Estimated by a model fitted to DFT

ML-r2SCAN predicts that interstitial Ru atoms in the +2 charge state in Al2O3 (θ-phase) has an energy barrier for diffusion (excluding formation) of 1.24 eV.

surrogate r2SCAN predicts that the +1 state of H in interstitial configuration in ZnTe (space group F-43m) (zinc-blende) has a hopping barrier for long-range diffusion of 0.47 eV.